Within ML-r²SCAN+rVV10, P4/mmm TiAlN2(001) [rock salt (100)] on Fd-3m Ge(100), fit 2 (remark: this method failed a lab check) is found to have a work of separation of 1.76 J m⁻².
Within ML-r²SCAN and r²SCAN+rVV10, BCuO2 [P21/m] is found to have a static dielectric constant ε0 of 6.47.
a-Al2O3-HfO2-Y2O3 (33.3 mol% HfO2 and 13.3 mol% Y2O3, balance Al2O3) was studied in ML-r²SCAN (remark: a learned potential made the glass), where its static dielectric constant ε0 equals 12.3.
Within ML-r²SCAN with HSE06 band edges, Ti2Ga3 on an AlGaN2(0001) substrate (remark: this method failed a lab check) is found to have a ΦBn of 1.22 eV.
the ZrS2 monolayer/Ti3C2Cl2 interface was studied in ML-r²SCAN+rVV10 with HSE06 band edges (remark: this method failed a lab check), where its ΦBn equals 0.25 eV.
Mn2CoAl2Ge [P4/mmm] was studied in ML-r²SCAN, where its estimated bandgap energy equals 0.00 eV.
Within ML-r²SCAN, PtTi deposited on a-HfO2, interfacial oxygen 7 nm⁻² (remark: a learned potential made the glass; this method failed a lab check) is found to have a WF_eff of 4.28 eV.
ScZrTaO6 [P42nm] was studied in ML-r²SCAN, where its me* equals 1.89 m_e.
Within ML-r²SCAN+rVV10 with HSE06 band edges, a Mn substitutional on In in InAl2As3 [Cc] (under the most favorable growth conditions for the defect) (remark: further charges may be stable) is found to have a defect formation energy at mid-gap of 0.45 eV.
Y3IrAl3Si2 [P-62m] was studied in ML-r²SCAN, where its formation energy from the elements equals -0.93 eV/atom.
Y2CdS4 [P63] was studied in ML-r²SCAN and r²SCAN+rVV10, where its ion-clamped dielectric constant equals 6.15.
Within ML-r²SCAN, Sb3Pb on amorphous ZrO2 (remark: a learned potential made the glass) is found to have an unrelaxed work of adhesion of 0.24 J m⁻².